Values estimated by a neural network for known or invented materials (not first-principles results)

| crystal | space group | case | method | result |
|---|---|---|---|---|
| K2Zn3(SeO3)4 | C2/c | at 300 K | ML-DFT (r2SCAN) | phonon frequency below which 50% of the heat is carried 30 1/cm |
| Sn3Co3Sr2As18P30 | Pn-3 | - | ML-r2SCAN+rVV10 | energy of cohesion 3.6 eV/atom |
| Al4Y2Ba6O15 | C2 | (100) facet, from the bulk band edges | ML-hybrid DFT (HSE06) | electron affinity (EA) 0.3 eV |
| MgBa2SbAs | Cmc2_1 | - | ML-hybrid DFT (HSE06) | high-frequency polarizability α∞ 30 Å³ per formula unit |